These calculated values have been blurred a little, so none is exact.

The trap level Et − Ev (-2/-1) that approximate HSE06 assigns to Zn incorporated on the Al sublattice complexed with Be incorporated on the Al sublattice in wurtzite AlN is 1.56 eV.
Approximate r²SCAN predicts the trap level Et − Ev (-2/+1) for an Y vacancy complexed with Ge incorporated on the Y sublattice in cubic O₃Y₂ (remark: the host may rearrange around Ge_Y–v_Y(+1)) to be 0.61 eV.
Modelling Mg on Ti's site next to Sc on Ti's site in tetragonal SrTiO3 (I4/mcm) (remark: sensitive to the host's soft mode; the perfect host can distort, which the reference lacks; Mg_Ti–Sc_Ti(-1) has rearranged away from the named sites; the host may rearrange around Mg_Ti–Sc_Ti(-1)) with approximate r²SCAN, one finds that the trap level Et − Ev (-3/-1) is 0.60 eV.
Based on approximate HSE06, the band offset shift (Al₀.₂₅Ga₀.₇₅N − GaN) for Te replacing N at the interface between Al₀.₂₅Ga₀.₇₅N and the GaN(0001) substrate (2.85 x 10^14 cm^-2) is estimated at about 0.1 eV.
System: the Hg₀.₂₅Cd₀.₇₅S₀.₈₁₂₅Se₀.₁₈₇₅/MgSe₁₋ₓTeₓ (x = 0.0625) interface, coherently strained to (001)-oriented InP; functional: approximate HSE06+SOC; valence band offset of Hg₀.₂₅Cd₀.₇₅S₀.₈₁₂₅Se₀.₁₈₇₅ with respect to MgSe₀.₉₃₇₅Te₀.₀₆₂₅: about 0.07 eV.
The approximate r2SCAN (Ansatz, on VASP's structure) result for the segregation energy with respect to a bulk site of S for Ge in the film (site 6, with 7 Ti and 2 Si as neighbours) at a contact of amorphous Ti0.62(Si,Ge)0.38 on Si0.5Ge0.5, sample 4 is -2.7 eV.
Checked the approximate r2SCAN+rVV10 reversible work per unit area to separate the interface into two free surfaces for the Ru(0001)/Li₂O(111) (antifluorite structure) interface (remark: this method failed a lab check: a work of adhesion's change between two substrates) and got about 0.5 J/m².
